Estimates for ideal, clean interfaces

Hf2Ge(112)/HfSe3(001) by ML-predicted r2SCAN+rVV10 (remark: this method failed a lab check: work of separation) → interfacial work of separation 1.84 J/m^2
Ta(110)/ZnAl2S4(110) by ML-predicted r2SCAN+rVV10 (remark: this method failed a lab check: work of separation) → interfacial work of separation 2.18 J/m^2
BiOF(001)/CaSb2O6(10-12) by ML-predicted r2SCAN+rVV10 → interfacial work of separation 0.75 J/m^2
Pd2Si(10-10)/V(111) by ML-predicted r2SCAN+rVV10 → interfacial work of separation 4.34 J/m^2